Surrogate-model predictions

Compound; Space group; Case; Theory; Remark; Result
m-ZrO2; -; Mg_Zr-S_O pair; surrogate HSE06; shallow levels aren't counted; (+2/0) level measured from the valence band maximum 2.15 eV
Y2O3; -; Nb_Y with a neighbouring V_Y in the -3 charge state, bixbyite; ML-predicted HSE06; -; migration barrier 3.01 eV
wurtzite AlN; P63mc; In_Al-Ti_Al pair; ML-HSE06; -; energy released by the reaction In_Al(0) + Ti_Al(0) → In_Al–Ti_Al(0) 0.03 eV
polar orthorhombic HfO2; -; substitutional W on the Hf site and the O monovacancy on neighbouring sites; ML-HSE06; -; reaction energy gain for W_Hf(+1) + v_O(+2) → W_Hf–v_O(+3) 0.13 eV
SiC; -; +1 state of substitutional H on the Si sublattice diffusing with a Si vacancy, 4H; ML-estimated r2SCAN; -; migration barrier 3.89 eV
wurtzite ZnO; P63mc; Sn on the Zn sublattice directly beside Ga substituting for Zn; surrogate HSE06; -; binding energy with pair and constituents neutral -0.05 eV
wurtzite GaN; P63mc; complex of silver substituting for gallium and magnesium substituting for gallium; estimated HSE06; shallow levels aren't counted; location of ε(-1/-2) above the valence band edge 1.32 eV
In0.5Ga0.5As, with In and Ga in alternate (001) planes (the real alloy is mostly random); -; Pd interstitial, q = +1; estimated r2SCAN; -; diffusion barrier 0.28 eV